Ba2 Cu1 Pd1 Si2 [P-6m2] by ML-r²SCAN -> ħω_p (intraband, unscreened) 4.05 eV
La1 Lu1 N1 Pd1 [P4/nmm] by ML-r²SCAN -> ħω_p (intraband, unscreened) 4.19 eV
PrAgSb2 [Pnma] by ML-r²SCAN -> ħω_p (intraband, unscreened) 2.45 eV
B1 Ce4 Ir1 Li3 O10 [Fmmm] by ML-r²SCAN -> ħω_p (intraband, unscreened) 0.93 eV
Ir1 Mg1 Mn1 Ru1 [F-43m] by ML-r²SCAN -> ħω_p (intraband, unscreened) 3.97 eV
Co3 Ge1 La2 [R-3m] by ML-r²SCAN -> ħω_p (intraband, unscreened) 3.44 eV
Co1 Ga1 Se4 [C2/m] by ML-r2SCAN+rVV10 -> ħω_p (intraband, unscreened) 2.73 eV
Mg4ZnGe3 [Pmm2] by ML-r²SCAN -> ħω_p (intraband, unscreened) 4.59 eV
Ta12MnAl7Ir18 [P63mc] by ML-r²SCAN -> ħω_p (intraband, unscreened) 2.07 eV
Zn4Sb2Ga5 [Immm] by ML-r²SCAN -> ħω_p (intraband, unscreened) 6.57 eV
O1 Ta2 Ti1 Zr1 [P4/mmm] by ML-r²SCAN -> ħω_p (intraband, unscreened) 4.63 eV
Ag6 Cu3 Zn1 [P3m1] by ML-r²SCAN -> ħω_p (intraband, unscreened) 7.89 eV
Ga1 Ge4 Nb7 Sr1 [P-4m2] by ML-r²SCAN -> ħω_p (intraband, unscreened) 2.63 eV
Al12 La5 [Pmmm] by ML-r²SCAN -> ħω_p (intraband, unscreened) 2.61 eV
Au3 S9 Sc15 Se4 [Cm] by ML-r²SCAN -> ħω_p (intraband, unscreened) 2.49 eV
Ag1 Th2 [C2/m] by ML-r²SCAN -> ħω_p (intraband, unscreened) 3.85 eV
La2 Ni17 [P6/mmm] by ML-r²SCAN -> ħω_p (intraband, unscreened) 3.27 eV
Al5 Ga12 Se3 Sn2 Y3 [I4/mcm] by ML-r²SCAN -> ħω_p (intraband, unscreened) 3.21 eV
Ca3 Ir8 Ni18 Zr3 [P4/mmm] by ML-r²SCAN -> ħω_p (intraband, unscreened) 2.75 eV
Mg2Mn3Ge [P63/mmc] by ML-r²SCAN -> ħω_p (intraband, unscreened) 2.49 eV
YThCo2 [I41md] by ML-r²SCAN -> ħω_p (intraband, unscreened) 2.44 eV
Ga1 Sc2 Zn8 Zr4 [P-4m2] by ML-r²SCAN -> ħω_p (intraband, unscreened) 2.74 eV
As3 Ca4 F2 Sr2 [I4/mmm] by ML-r²SCAN -> ħω_p (intraband, unscreened) 1.86 eV
B4 Pr1 Tc1 [Pbam] by ML-r²SCAN -> ħω_p (intraband, unscreened) 2.40 eV
Ga4 Mg2 Sr3 [C2/m] by ML-r²SCAN -> ħω_p (intraband, unscreened) 2.98 eV
Au2 Cu4 Rb1 [P21/m] by ML-r²SCAN -> ħω_p (intraband, unscreened) 4.58 eV
Ni3 Y7 [Pnma] by ML-r²SCAN -> ħω_p (intraband, unscreened) 1.64 eV
Ni8GaAs2 [Immm] by ML-r²SCAN -> ħω_p (intraband, unscreened) 3.56 eV
Ca18 In1 La3 Ru7 Sb3 [C2/m] by ML-r²SCAN -> ħω_p (intraband, unscreened) 1.66 eV
Sr2IrInN2 [P42/mnm] by ML-r²SCAN -> ħω_p (intraband, unscreened) 4.13 eV
Ge3 Mg4 Mo1 Os4 [Pmm2] by ML-r²SCAN -> ħω_p (intraband, unscreened) 2.80 eV
Ge1 Pt1 V6 [Pm-3] by ML-r²SCAN -> ħω_p (intraband, unscreened) 2.47 eV